Estimates, from a fitted model

For each compound: ML-estimated ΔH_f [eV/atom]; ML-estimated bulk modulus [GPa]
Ti5Pb3: -0.27 94
In0.96Hg0.04: -0.03 41.5
GdCuAu4: -0.42 127
Y3I4: -1.37 26.9
ZrAg3: -0.10 109
BO2: -1.97 15.8
Na4CaSO6: -2.26 52
BaZn3Ag8S8: -0.58 56
HoAu2Ge2: -0.50 106
RbS4: -0.52 10.6
KRh(CrO4)2 (No. 12): -1.62 35.8
Al5Cu2Ru2: -0.52 154
CoC2O4: -1.31 60
Na3InO3: -1.71 58
MgSn (No. 123): -0.21 41.6
TiSiPt2: -0.87 208
Ba5P8: -1.05 40.6
As3Se: -0.05 35.0
NbAl0.7Cu1.3: -0.26 161
Ga3S4: -1.04 43.9
LaTiIO3: -3.16 57
VFe3O7: -1.89 124
iridium pernitride: 0.24 351
PtSeO4 (No. 15): -0.73 54
Co11.47Mo1.53: 0.00 200
NdP6N11: -0.72 138
Al3P (P42/mnm): -0.28 71
MgC3SeS6: -0.13 11.0
ZnGa7Pr3: -0.62 73
AsF3: -2.19 9.1
Y2Pt2O7: -2.26 216
Sm3Te5: -1.60 60